KNaYBr5 in C2/c by ML-r²SCAN+SOC => E_g (r2SCAN+SOC) 4.51 eV
AgGaSeS in Cc by ML-r²SCAN+SOC => E_g (r2SCAN+SOC) 1.18 eV